ML-DFT-r2SCAN predicts that Cs3Cd3Te2I3Br10 (space group P4/mmm) has a formation energy per atom of -1.07 eV/atom.
ML-DFT-r2SCAN gives Ca2CdTaO5F (space group Pc) a formation energy per atom of -3.03 eV/atom.
ML-DFT-r2SCAN gives LiMgAgZnAs2 (space group P-4m2) a formation energy per atom of -0.48 eV/atom.
ML-r2SCAN+rVV10 gives C9H16AlNS (space group Cc) a formation energy per atom of -0.15 eV/atom.
ML-DFT-r2SCAN predicts that Ge3MoO9 (space group P1) has a formation energy per atom of -1.81 eV/atom.
ML-DFT-r2SCAN predicts that CoPd5Pb3TaSe4 (space group P1) has a formation energy per atom of -0.41 eV/atom.
ML-DFT-r2SCAN gives HfMnGe (space group P-62m) a formation energy per atom of -0.60 eV/atom.
ML-DFT-r2SCAN gives C13H15FN2O2 (space group C2/c) a formation energy per atom of -0.25 eV/atom.
ML-DFT-r2SCAN predicts that Rb2UO2(P2O7) (space group Pmmn) has a formation energy per atom of -2.79 eV/atom.
ML-DFT-r2SCAN gives Y2TiPd9 (space group P4/mmm) a formation energy per atom of -0.81 eV/atom.
ML-DFT-r2SCAN predicts that Th4ScMn4C9 (space group P-42m) has a formation energy per atom of -0.33 eV/atom.
ML-DFT-r2SCAN gives RbGdSc2S2O11 (space group P3m1) a formation energy per atom of -2.68 eV/atom.